a-Si–Ca–O (29.8 at.% Si, 5.3 at.% Ca and 64.9 at.% O) was studied in ML-r2SCAN+rVV10 (remark: a learned potential made the glass), where its energy of formation ΔE_f equals -3.03 eV atom⁻¹.
a-Zr–Ba–Nb–O (19.1 at.% Zr, 14.2 at.% Ba, 4.1 at.% Nb and 62.6 at.% O) was studied in ML-DFT (r2SCAN) (remark: a learned potential made the glass), where its static relative permittivity ε_r equals 17.8.